Compound  Space group  System  Method  Remark  Result
KBa<sub>3</sub>TaO<sub>6</sub>  R-3c, No. 167  -  ML-DFT-r2SCAN  -  static permittivity 19
RbSr<sub>2</sub>NF<sub>2</sub>  P-3m1, No. 164  -  ML-r²SCAN+rVV10  -  predicted band gap 1.6 eV
Ca<sub>4</sub>SnN<sub>4</sub>  P2<sub>1</sub>/c, No. 14  Cu<sub>i</sub> center  an ML model of the study of a defect (r²SCAN, against HSE06's band edges)  further charges may be stable  defect's formation energy in mid-gap, under the growth that favours it 1.2 eV
BaLa<sub>2</sub>ZnO<sub>5</sub>  I4/mcm, No. 140  -  ML-DFT-r2SCAN  -  electronic permittivity by r2SCAN 4.5
MoSSe monolayer (Se side down) supported on PdBi<sub>2</sub>  -  -  ML-r²SCAN+rVV10  -  unrelaxed work of separation 0.4 J/m²
Cs3KCr2O8  P-3m1  at 300 K  ML-DFT-r2SCAN  -  isotopically pure lattice thermal conductivity 0.6 W/(m K)
Mg<sub>2</sub>TaZr<sub>3</sub>N<sub>6</sub>  P-1, No. 2  (1-21) surface  ML-DFT-r2SCAN  -  surface energy 1.4 J/m²
Np<sub>4</sub>OP<sub>4</sub>  I4/m, No. 87  -  ML-DFT-r2SCAN  -  energy of formation -1.7 eV per atom
MnV<sub>2</sub>F<sub>12</sub>  P2<sub>1</sub>, No. 4  -  ML-r²SCAN+U+rVV10  -  bulk modulus 22 GPa
Ga  I4/mmm, No. 139  dilute limit of Si doping  ML-DFT-r2SCAN  -  heat of solution from its element 0.8 eV
Ba<sub>4</sub>SrZn<sub>5</sub>  P4/mmm, No. 123  -  ML-DFT-r2SCAN  -  predicted band gap 0.0 eV
Ta2W2Re  I4/mmm  (001) surface  ML-DFT-r2SCAN  -  work function 3.8 eV
GaAsO<sub>4</sub>  P3<sub>1</sub>21, No. 152  Mg<sub>Ga</sub> center  ML-r²SCAN with HSE06 band edges  further charges may be stable  transition level above valence band (0/-1) 2.0 eV
PtIrTe<sub>4</sub>  P2/m, No. 10  -  ML-r²SCAN+rVV10  -  bulk modulus 60 GPa
Y<sub>2</sub>Fe<sub>3</sub>Zn  P6<sub>3</sub>/mmc, No. 194  (0001) surface  ML-DFT-r2SCAN  -  adsorption energy of N by r2SCAN -2.1 eV
ZnBe<sub>3</sub>Te<sub>4</sub>  P-43m, No. 215  Al<sub>Be</sub> center, in the growth that favours it most  ML-r²SCAN with HSE06 band edges  further charges may be stable  formation energy with Fermi level in mid gap 0.5 eV
Cr<sub>2</sub>MnRh<sub>6</sub>  C2/m, No. 12  -  ML-DFT-r2SCAN  -  plasma frequency 3.3 eV
amorphous Al-Si-La-O-N (cation ratio Al:Si:La = 46:36:18, N/(N+O) = 0.58)  -  -  ML-r²SCAN with HSE06's shift  a learned potential made the glass; this method failed a lab check  predicted Tauc gap 4.4 eV
Si0.5625Ge0.4375/GaP0.3125Sb0.6875 on Ge(110)  -  -  ML-HSE06 with spin–orbit coupling  this method failed a lab check  hole barrier from the first layer into the second -0.5 eV
AgGaGeSe<sub>4</sub>  I-4, No. 82  (100) surface  ML-r²SCAN+rVV10  -  ionization potential 5.9 eV
Sm<sub>2</sub>Al<sub>3</sub>Ge<sub>4</sub>  Cmce, No. 64  -  ML-DFT-r2SCAN  -  energy of formation -0.5 eV per atom
O2BiTe  P-6m2  -  ML-r²SCAN+rVV10  -  bulk modulus 98 GPa
Ba<sub>2</sub>CuTe<sub>2</sub>F<sub>14</sub>  C2/c, No. 15  -  ML-r²SCAN+U  -  bulk modulus 37 GPa
MgS<sub>0.5</sub>Se<sub>0.4375</sub>Te<sub>0.0625</sub>–In<sub>0.0625</sub>Ga<sub>0.9375</sub>As<sub>0.75</sub>Sb<sub>0.25</sub> heterointerface, pseudomorphic on InP(110)  -  -  ML-HSE06 with spin–orbit coupling  this method failed a lab check  electron barrier from the first layer into the second -0.8 eV